According to ML-r2SCAN meta-GGA, hexagonal Au-Mn-Al compound Au2MnAl3 (P63/mmc) has a shear modulus G of 49 GPa. At the ML-r2SCAN meta-GGA level, a neutral missing N atom in tetragonal calcium hafnium zirconium nitride Ca2HfZrN4 (I-4m2) (N-rich) shows a formation enthalpy of 2.69 eV. At the ML-r2SCAN meta-GGA level, the monoclinic Ni-Pt compound NiPt(201) surface (C2/m) shows a surface energy of 1.88 J m-2. At the ML-r2SCAN meta-GGA level, rhombohedral copper zinc indium selenide CuZn2InSe4 (R3m) (remark: without LO-TO splitting) shows a maximum zone-center phonon frequency (no LO-TO splitting) of 240 cm^-1. According to ML-HSE06 + spin-orbit coupling, the junction between Hg0.0625Zn0.9375S0.8125Te0.1875 and Mg0.875Zn0.125S, coherently strained to (001)-oriented GaAs (remark: this method failed a lab check) has an Ev(first layer) - Ev(second layer) of 1.57 eV. At the ML-r2SCAN meta-GGA level, the tetragonal strontium iron nickel phosphide SrFeNiP2(010) surface (I-4m2) shows a surface energy of 0.93 J m-2. According to ML-HSEsol, monoclinic gadolinium gallium oxide GdGa3O6 (C2/c) has a predicted band gap Eg of 4.59 eV. According to ML-r2SCAN+rVV10 with HSE06 band edges, P63/mmc Zr2InN(10-10) on F-43m CdTe(110) (remark: this method failed a lab check) has a barrier height ΦBn of 0.08 eV. According to ML-r2SCAN+rVV10, triclinic C12H12N4O3 (P-1) has an enthalpy of formation of -0.14 eV/atom. According to ML-r2SCAN+rVV10, monoclinic cesium magnesium zinc chloride CsMgZnCl5 (C2/c) has a predicted band gap Eg of 5.16 eV. According to ML-r2SCAN meta-GGA, tetragonal Ca-Ir-Ag compound Ca5Ir2Ag (I4/mcm) has a predicted band gap Eg of 0.00 eV. At the ML-r2SCAN meta-GGA level, non-crystalline Si26.4Sc7.5La3.8O47.3N14.9 (remark: a learned potential made the glass) shows an energy of formation of -2.65 eV/atom.